Output of a DFT surrogate for materials that may not exist (not calculations).

Formula & Theory & Unrelaxed work of separation W_sep [J/m^2] \\
\hline
1L-GaTe/NiSi2(111) & ML-r²SCAN+rVV10 & 0.31 \\
monolayer ZrS3 on In(101) & ML-r²SCAN+rVV10 & 0.41 \\
1L-HfSe2/HfSiS & ML-r²SCAN+rVV10 & 0.27 \\
1L-BiOI/NiSi2(110) & ML-r²SCAN+rVV10 & 0.29 \\
1L-GaSe/AuAl2(111) & ML-r²SCAN+rVV10 & 0.35 \\
1L-PtSe2/ZrSiTe & ML-r²SCAN+rVV10 & 0.27 \\
1L-MoSSe (Se side down)/Ti(11-20) & ML-r²SCAN+rVV10 & 3.10 \\
1L-ZrSe3/Pd(100) & ML-r²SCAN+rVV10 & 2.00 \\
1L-MoSe2/IrTe2 & ML-r²SCAN+rVV10 & 0.32 \\
monolayer Bi2Se3 on CoSi2(111) & ML-r²SCAN+rVV10 & 0.40 \\
1L-SnSe2/TaN(100) & ML-r²SCAN+rVV10 & 3.64 \\
1L-MoSi2N4/1T-TaS2 & ML-r²SCAN+rVV10 & 0.31 \\
1L-ZrS3/Nb2CS2 & ML-r²SCAN+rVV10 & 0.29 \\
1L-InSe/Pt(111) & ML-r²SCAN+rVV10 & 0.88 \\
monolayer WS2 on Os(0001) & ML-r²SCAN+rVV10 & 1.35 \\
1L-PtTe2/Ni(100) & ML-r²SCAN+rVV10 & 1.89 \\
1L-BiOCl/Al(110) & ML-r²SCAN+rVV10 & 0.34 \\
1L-ZrSe2/TiC(100) & ML-r²SCAN+rVV10 & 0.54 \\
1L-HfS2/Y(0001) & ML-r²SCAN+rVV10 & 2.62 \\
monolayer MoS2 on In(001) & ML-r²SCAN+rVV10 & 0.43 \\
monolayer MoSi2N4 on NbSe2 & ML-r²SCAN+rVV10 & 0.30 \\
1L-GaS/Pt3Sn(111) & ML-r²SCAN+rVV10 & 0.42 \\
1L-TiS3/WSi2(110) & ML-r²SCAN+rVV10 & 1.90 \\
1L-Bi2Te3/Rh(110) & ML-r²SCAN+rVV10 & 3.25 \\